These calculated values have been blurred a little, so none is exact

β-Ga2O3, vacancy of Ga next to a vacancy of O
functional: approximate HSE06
remark: v_Ga–v_O can rearrange into a lower defect; the host may rearrange around v_Ga(-2); v_Ga can rearrange into a lower defect
binding energy (positive if they attract) (v_Ga(-2) + v_O(+2) → v_Ga–v_O(0)): 3.28 eV

InGaAs2 [P-4m2], Br atom at an interstitial site in charge state -1, ordered zinc-blende
functional: approximate r2SCAN
kinetic barrier to long-range diffusion (within the (0 0 1) plane): 1.27 eV

zinc-blende GaP [F-43m], vacancy on the Ga sublattice with the S_P substitutional defect as its nearest neighbour
functional: approximate HSE06
-1/-2 charge-state transition energy above the VBM: 0.63 eV

monoclinic HfO2 [P21/c], In occupying one Hf site in the first coordination shell of the Nb-on-Hf substitution
functional: approximate HSE06
stabilization energy of the pair in In_Hf(-1) + Nb_Hf(0) → In_Hf–Nb_Hf(-1): 0.2 eV

4H-SiC, C_Si substitutional defect as a nearest neighbour of S occupying one C site
functional: approximate HSE06
remark: C_Si–S_C can rearrange into a lower defect
binding energy (positive if they attract) (C_Si(0) + S_C(+1) → C_Si–S_C(+1)): 1.49 eV

β-Si3N4, C on the Si site paired with a vacancy on the N site
functional: approximate HSE06
remark: C_Si–v_N can rearrange into a lower defect
thermodynamic +1/0 level above the valence band: 3.18 eV

zinc-blende GaAs, nearest-neighbor pair of S substituting for As and As in place of one Ga atom
functional: approximate HSE06
Fermi-level-dependent binding energy at the conduction band's bottom: 0.63 eV

hexagonal La2O3, C replacing a La atom
functional: approximate HSE06
remark: C_La can rearrange into a lower defect; the host may rearrange around C_La(+3)
energy of the +4/+3 transition above the valence band top: 0.78 eV

bixbyite In2O3, Mo replacing an In atom next to a Si atom occupying an In site
functional: approximate HSE06
binding energy with pair and constituents neutral: 0.06 eV

wurtzite AlN, Zr occupying one Al site with Ge at a site normally held by Al as its nearest neighbour
functional: approximate HSE06
thermodynamic +2/0 level above the valence band: 3.73 eV

zinc-blende ZnSe [F-43m], N on Se's site next to a vacancy of Zn
functional: approximate HSE06
remark: N_Se–v_Zn can rearrange into a lower defect
binding energy when E_F lies at the conduction band's bottom: -1.3 eV

B4 ZnO, chlorine in place of one oxygen atom beside aluminum replacing a zinc atom
functional: approximate HSE06
E_B (neutral): -0.7 eV

Al2O3 [R-3c], -4 state of substitutional Be on the Al sublattice diffusing with a Al vacancy, corundum
functional: approximate r2SCAN
remark: The guest and the vacancy have formal charges of one sign, so they may repel, and be kept together only by the definition
migration enthalpy (within the (0 0 1) plane): 2.61 eV

diamond-cubic Ge [Fd-3m], first-neighbour pair formed by C on the Ge sublattice and B substituting for Ge
functional: approximate HSE06
binding energy when E_F lies at the valence band's top: -0.8 eV

bulk hexagonal BN, N on B's site next to interstitial H
functional: approximate HSE06
remark: the host may rearrange around N_B–H_i(-1)
-1/-2 thermodynamic level (from VBM): 4.51 eV

wurtzite GaN [P63mc], Al on Ga's site next to C on N's site
functional: approximate HSE06
location of ε(+3/0) above the valence band edge: 0.22 eV

WS2, Br_i carrying total charge -1, bulk 2H
functional: approximate r2SCAN
remark: r2SCAN's barrier changed by -0.40 eV from the smaller supercell to the larger, so it may not be converged in the cell's size
migration enthalpy (within the (0 0 1) plane): 1.34 eV

Hf0.5Zr0.5O2 in hafnia's polar orthorhombic form, with Hf and Zr in alternate (001) planes, Al occupying one Hf site next to La substituting for Zr
functional: approximate HSE06
remark: the host may rearrange around Al_Hf–La_Zr(+1); a lower state of Al_Hf–La_Zr(+1) may be missing; Al_Hf–La_Zr can rearrange into a lower defect; the host may rearrange around La_Zr(+1)
charge-conserving binding energy for Al_Hf(0) + La_Zr(+1) → Al_Hf–La_Zr(+1): 1.77 eV

α-quartz SiO2, substitutional P on the Si sublattice paired with a H atom at an interstitial site
functional: approximate HSE06
remark: P_Si–H_i(+2) is lower with its parts further apart
stabilization energy of the pair in P_Si(+1) + H_i(+1) → P_Si–H_i(+2): -1.55 eV

zircon (ZrSiO4), nearest-neighbour configuration of one La atom in place of a host Zr atom and Al at a site normally held by Si
functional: approximate HSE06
binding energy (positive if they attract) (between neutral defects): 0.08 eV

anatase TiO2, Cl_O-V_O pair, q = +3
functional: approximate r2SCAN
remark: The r2SCAN search in 96 sites also met a path whose top is at only about 1.5 eV
migration barrier (in all three dimensions): 1.69 eV

monoclinic ZrO2, Sc on Zr's site next to interstitial H
functional: approximate HSE06
binding energy (attraction positive) for Sc_Zr(0) + H_i(+1) → Sc_Zr–H_i(+1): 0.61 eV

rock-salt MgO, nearest-neighbour pair of the Ti_Mg substitutional defect and Li substituting for Mg
functional: approximate HSE06
binding energy of the +1 complex: 1.66 eV

rutile GeO2, 1NN complex of substitutional Al on the Ge site with Al on the Ge sublattice
functional: approximate HSE06
fixed-charge binding energy for Al_Ge(0) + Al_Ge(0) → Al_Ge–Al_Ge(0): 0.42 eV

zinc-blende SiGe, Sn substituting for Ge immediately neighbouring F at an interstitial site, an ordered alloy
functional: approximate HSE06
+1/-1 thermodynamic level below the CBM: 0.56 eV

bulk 2H-MoS2, Cl on S's site next to Re on Mo's site
functional: approximate HSE06
remark: the donor level of Re_Mo is probably too deep
energy released by the reaction Cl_S(0) + Re_Mo(+1) → Cl_S–Re_Mo(+1): -0.12 eV

diamond cubic Si [Fd-3m], Pt atom occupying a Si site next to an extra, interstitial Li atom
functional: approximate HSE06
remark: at or just beyond a band edge in HSE06
energy of the +2/+1 transition above the valence band top: 0.08 eV

hafnon (HfSiO4), nearest-neighbor pair of a missing O atom and N at an O site
functional: approximate HSE06
ε(+1/-1) − E_V: 3.87 eV

bixbyite Y2O3, nearest-neighbour pair of a single O vacancy and N at a site normally held by O
functional: approximate HSE06
transition level above valence band (0/-1): 4.6 eV

zinc-blende GaSb [F-43m], nearest-neighbour configuration of the V_Ga defect and an extra H atom between lattice sites
functional: approximate HSE06
pair binding energy at total charge -1: 1.53 eV